Surrogate-model predictions for real and hypothetical materials (not first-principles results):

## AgK3F6 [No. 87]
ML-r2SCAN+U shifted to the HSE06 gap results
Δn(589 nm): 0.057

## PdBe3Te4 [No. 115]
ML-r2SCAN+rVV10 shifted to the HSE06 gap results
Δn(589 nm): 0.46

## Tl3Gd2EuSe6 [No. 217]
ML-r2SCAN+rVV10 shifted to the HSE06 gap results
Δn(589 nm): 0.183

## Mg2PdO4 [Cmmm]
ML-r2SCAN shifted to the HSE06 gap results
Δn(589 nm): 0.30

## Na2B14P2O5N14H2 [P-1]
ML-r2SCAN+rVV10 shifted to the HSE06 gap results
Δn(589 nm): 0.113

## ordered K0.125Na0.875BiSe2 [No. 29]
ML-r2SCAN+rVV10 shifted to the HSE06 gap results
Δn(589 nm): 0.69

## CuAlKP3O10 [No. 15]
ML-r2SCAN shifted to the HSE06 gap results
Δn(589 nm): 0.0246

## Pt2VO6 [P2/m]
ML-r2SCAN+U shifted to the HSE06 gap results
Δn(589 nm): 0.49

## YSbIr4S8 [No. 160]
ML-r2SCAN shifted to the HSE06 gap results
Δn(589 nm): 0.28

## K2VAs2 [Ibam]
ML-r2SCAN+rVV10 shifted to the HSE06 gap results
Δn(589 nm): 1.13

## BaHfTeO5F2 [P21/c]
ML-r2SCAN shifted to the HSE06 gap results
Δn(589 nm): 0.069

## Ba4LiSb3O12 [No. 12]
ML-r2SCAN shifted to the HSE06 gap results
Δn(589 nm): 0.0215

## Rb8OI3F3 [R-3m]
ML-r2SCAN+rVV10 shifted to the HSE06 gap results
Δn(589 nm): 0.0134

## Sn2OS3 [C2/m]
ML-r2SCAN shifted to the HSE06 gap results
Δn(589 nm): 0.187

## K2CaZrF8 [I-4m2]
ML-r2SCAN shifted to the HSE06 gap results
Δn(589 nm): 0.0063

## Ta3SeIBr6 [No. 156]
ML-r2SCAN+rVV10 shifted to the HSE06 gap results
Δn(589 nm): 0.48

## NbCoBa2O6 [No. 4]
ML-r2SCAN+U shifted to the HSE06 gap results
Δn(589 nm): 0.115

## Nb2Sc4O11 [No. 2]
ML-r2SCAN shifted to the HSE06 gap results
Δn(589 nm): 0.085

## Au8IrK7S7O4 [No. 4]
ML-r2SCAN shifted to the HSE06 gap results
Δn(589 nm): 0.34

## CoCs4O4 [No. 2]
ML-r2SCAN+U shifted to the HSE06 gap results
Δn(589 nm): 0.084

## PaCdCsCl6 [No. 5]
ML-r2SCAN+U+rVV10 shifted to the HSE06 gap results
Δn(589 nm): 0.142

## GaCd7P16 [No. 1]
ML-r2SCAN shifted to the HSE06 gap results
Δn(589 nm): 0.31

## Sc3Ba5F19 [No. 9]
ML-r2SCAN+U shifted to the HSE06 gap results
Δn(589 nm): 0.0085

## C13H24N2O [No. 13]
ML-r2SCAN+rVV10 shifted to the HSE06 gap results
Δn(589 nm): 0.081